Within ML-r2SCAN+rVV10 with HSE06 band edges, HfO2(101) (P42/nmc) with a Co(111) (Fm-3m) overlayer (remark: this method failed a lab check) is found to have an n-type Schottky barrier of 2.48 eV.

Within ML-r2SCAN+rVV10 with HSE06 band edges, LiCl(100) (Fm-3m) with a RuB2(110) (Pmmn) overlayer (remark: this method failed a lab check) is found to have an n-type Schottky barrier of 4.58 eV.

Within ML-r2SCAN+rVV10 with HSE06 band edges, Pm-3m LaSn3(110) on F-43m SiC(100) (remark: this method failed a lab check) is found to have an n-type Schottky barrier of 0.53 eV.

ScBO3(10-14) (R-3c) with an YCu5(10-10) (P6/mmm) overlayer was studied in ML-r2SCAN+rVV10 with HSE06 band edges (remark: this method failed a lab check), where its n-type Schottky barrier equals 1.29 eV.

Bi2Te3(0001) (R-3m) with a Cu2GeTe3(010) (Imm2) overlayer was studied in ML-r2SCAN+rVV10 with HSE06 band edges (remark: this method failed a lab check), where its n-type Schottky barrier equals -0.54 eV.

Within ML-r2SCAN+rVV10 with HSE06 band edges, BeS(110) (F-43m) with a TiRu(110) (Pm-3m) overlayer (remark: this method failed a lab check) is found to have an n-type Schottky barrier of 1.24 eV.

InVO4(112) (Cmcm) with an YPt3(110) (Pm-3m) overlayer was studied in ML-r2SCAN+rVV10 with HSE06 band edges (remark: this method failed a lab check), where its n-type Schottky barrier equals 1.09 eV.

Within ML-r2SCAN+rVV10 with HSE06 band edges, P63/mmc Hf(10-11) on Fd-3m La2Hf2O7(110) (remark: this method failed a lab check) is found to have an n-type Schottky barrier of 1.60 eV.

SiGe(110) (F-43m) with a MoP(10-11) (P-6m2) overlayer, coincidence cell 2 was studied in ML-r2SCAN+rVV10 with HSE06 band edges (remark: this method failed a lab check), where its n-type Schottky barrier equals 0.73 eV.

P63/mmc Mg(10-11) on F-43m CdSe(100) was studied in ML-r2SCAN+rVV10 with HSE06 band edges (remark: this method failed a lab check), where its n-type Schottky barrier equals -0.07 eV.

InPO4(011) (Cmcm) with a Ta2GaC(0001) (P63/mmc) overlayer was studied in ML-r2SCAN+rVV10 with HSE06 band edges (remark: this method failed a lab check), where its n-type Schottky barrier equals 1.15 eV.

Within ML-r2SCAN+rVV10 with HSE06 band edges, NiSi3P4(101) (I-42m) with a TiC(100) (Fm-3m) overlayer (remark: this method failed a lab check) is found to have an n-type Schottky barrier of 0.38 eV.

Within ML-r2SCAN+rVV10 with HSE06 band edges, K2O(111) (Fm-3m) with a Zn(0001) (P63/mmc) overlayer (remark: this method failed a lab check) is found to have an n-type Schottky barrier of 2.59 eV.

P6/mmm ScB2(10-11) on Pca21 HfO2(210) was studied in ML-r2SCAN+rVV10 with HSE06 band edges (remark: this method failed a lab check), where its n-type Schottky barrier equals 1.75 eV.

CaSe(100) (Fm-3m) with a HoTl(110) (Pm-3m) overlayer was studied in ML-r2SCAN+rVV10 with HSE06 band edges (remark: this method failed a lab check; 4f levels left out), where its n-type Schottky barrier equals 0.42 eV.

SrCeN2(10-14) (R-3m) with an Al(100) (Fm-3m) overlayer was studied in ML-r2SCAN+rVV10 with HSE06 band edges (remark: this method failed a lab check), where its n-type Schottky barrier equals 0.42 eV.